Machine-learning estimates, not calculations

formula & method & remark & result \\
\hline
Zr$_5$Te$_4$ (110) [I4/m]/BaHCl (001) [P4/nmm] interface & ML-estimated r2SCAN+rVV10 & this method failed a lab check: work of separation & separation work 0.33 J m⁻² \\
Na (100) [Im-3m]/BaNb$_4$O$_6$ (001) [P4/mmm] interface & ML-estimated r2SCAN+rVV10 & - & separation work 1.35 J m⁻² \\
Mo (111) [Im-3m]/CuAu$_3$ (110) [Pm-3m] interface & ML-estimated r2SCAN+rVV10 & - & separation work 3.86 J m⁻² \\
interface between Ce (111) and N-terminated δ-MoN-type MoN (11−20) & ML-estimated r2SCAN+rVV10 & this method has passed no lab check, and failed one on pairs that react & ideal work of separation (W$_{sep}$) 3.53 J m⁻² \\
ThRh$_3$ (110) [Pm-3m]/In (001) [I4/mmm] interface & ML-estimated r2SCAN+rVV10 & - & separation work 3.5 J m⁻² \\
Fm-3m InTe(110) on Pm-3n Nb3Ge(110) & ML-estimated r2SCAN+rVV10 & - & separation work 2.57 J m⁻² \\
ScRh$_3$ (100) [Pm-3m]/BaTiO$_3$ (010) [Amm2] interface & ML-estimated r2SCAN+rVV10 & this method failed a lab check: work of separation & separation work 1.62 J m⁻² \\
P63/mmc BaAgP(10-12) on P-3m1 Sm2O2S(0001) & ML-estimated r2SCAN+rVV10 & - & separation work 0.7 J m⁻² \\